Machine-learning estimates, not calculations

We ran ML-predicted HSE06 on the nearest-neighbour pair of W occupying one Ga site and In at a site normally held by Ga in wurtzite GaN and found that its binding energy (positive if they attract) (Fermi level at the valence band's top) is -0.02 eV.

We ran ML-HSE06 on a complex of Si replacing a C atom and an extra, interstitial Cu atom in 4H-SiC [P63mc] (remark: shallow levels aren't counted) and found that its ε(0/-1) above the valence band maximum is 2.69 eV.

When the Cu_In-Ga_In complex in c-In2O3 is calculated with surrogate HSE06, the energy gain upon Cu_In(+1) + Ga_In(0) → Cu_In–Ga_In(+1) is 0.24 eV.

When the N_O-Sr_Si complex in zircon, ZrSiO4 is calculated with ML-HSE06 (remark: shallow levels aren't counted), the ε(-1/-2) − E_V is 3.31 eV.

When a Br_Te substitution paired with a Cu atom at an interstitial site in zinc-blende CdTe [F-43m] is calculated with estimated HSE06, the binding energy of the neutral pair is 0.01 eV.

When a single Y atom replacing Si with an extra Cr atom between lattice sites as its nearest neighbour in α-quartz SiO2 is calculated with surrogate HSE06, the neutral complex dissociation energy is 4.58 eV.

We ran ML-estimated HSE06 on Al on Hf's site next to Lu on Hf's site in monoclinic HfO2 [P21/c] and found that its binding energy (positive if they attract) (Fermi level at mid-gap) is -0.01 eV.

When a complex of substitutional magnesium on the zinc sublattice and zirconium at a zinc site in wurtzite ZnO is calculated with ML-estimated HSE06, the binding energy (positive if they attract) (between neutral defects) is 0.02 eV.

We ran ML-estimated HSE06 on an extra, interstitial F atom beside a Te_O substitution in monoclinic ZrO2 and found that its stabilization energy of the pair in Te_O(+4) + F_i(-1) → Te_O–F_i(+3) is 2.32 eV.

We ran surrogate HSE06 on substitutional Ag on the Si site with the Cu interstitial as its nearest neighbour in silicon and found that its binding energy (positive if they attract) (Ag_Si(-1) + Cu_i(+1) → Ag_Si–Cu_i(0)) is 0.99 eV.

When a vacant silicon site beside a Ti_Si substitution in sinoite (Si2N2O) is calculated with ML-estimated HSE06, the binding energy of the complex formed via Ti_Si(-1) + v_Si(-4) → Ti_Si–v_Si(-5) is -1.19 eV.

When the As_O-V_O pair in charge state +1 in TiO2 (rutile) is calculated with ML-predicted r2SCAN, the migration barrier is 1.88 eV.

We ran estimated HSE06 on Ca substituting for B next to a single Ba atom replacing B in zinc-blende BN (remark: shallow levels aren't counted) and found that its 0/-1 level, VBM-referenced is 2.28 eV.

When Nb replacing an Al atom beside Be substituting for Al in α-Al2O3 [R-3c] is calculated with ML-estimated HSE06 (remark: shallow levels aren't counted), the transition level above valence band (+1/0) is 4.29 eV.

When Cd on C's site next to interstitial H in C [Fd-3m] is calculated with ML-estimated HSE06, the binding energy with the Fermi level at mid-gap is 3.41 eV.

We ran estimated HSE06 on a Cu_i interstitial beside an extra, interstitial copper atom in α-Ge and found that its charge-neutral pair binding energy is 0.05 eV.

When Al on Sc's site next to Nb on Sc's site in cubic Sc2O3 [Ia-3] is calculated with estimated HSE06 (remark: shallow levels aren't counted), the energy of the 0/-1 transition above the valence band top is 5.38 eV.

When a single Ge atom replacing Si with a vacant Si site as its nearest neighbour in SiGe, ordered as zinc blende (the real alloy is random) is calculated with ML-HSE06, the binding energy (positive if they attract) (Ge_Si(0) + v_Si(+1) → Ge_Si–v_Si(+1)) is 0.2 eV.

When the Lu_Si-Hf_i complex in hafnon, HfSiO4 is calculated with ML-estimated HSE06, the binding energy for all-neutral constituents is 5.72 eV.

We ran estimated HSE06 on the nearest-neighbour configuration of an interstitial H atom and the Ag_Sn substitutional defect in α-SnO and found that its binding energy at E_F = the valence band's top is 0.45 eV.

When the interstitial Pd atom with charge +3 in SnO2 (rutile) is calculated with ML-predicted r2SCAN, the long-range migration barrier is 0.95 eV.

When B on La's site next to Mg on La's site in rhombohedral LaAlO3 [R-3c] is calculated with ML-estimated HSE06 (remark: shallow levels aren't counted), the ε(-1/-3) − E_V is 4.62 eV.

We ran ML-HSE06 on Cd on the Ga site next to a vacancy on the As site in zinc-blende GaAs [F-43m] (remark: shallow levels aren't counted) and found that its ε(+2/0) measured down from the conduction band edge is 1.18 eV.

We ran ML-estimated HSE06 on Sb on B's site next to Zr on B's site in cubic BAs [F-43m] and found that its complex binding energy for total charge +3 is -0.8 eV.